Crystal	Space group	Case	Functional	Surface energy [J/m2]
Ag2CdZn3Al2S8(011) slab	P1	-	ML-r²SCAN	0.46
Pt3Al8(0001) slab	P-3m1	-	ML-r²SCAN	1.19
Zr4W3Mo3Re2(01-18) slab	R-3m	-	ML-r²SCAN	3.09
AcNbO4	I41/a	(112) surface	ML-r²SCAN	0.90
UCo2Ga2(001) slab	I4/mmm	-	ML-r²SCAN	1.61
MnFe8GeB4Ir2(11-23) slab	R3m	-	ML-r²SCAN	2.19
PbTi13N13(111) slab	P4/nmm	-	ML-r²SCAN	1.23
HfZrCo2	Fm-3m	(331) surface	ML-r²SCAN	2.31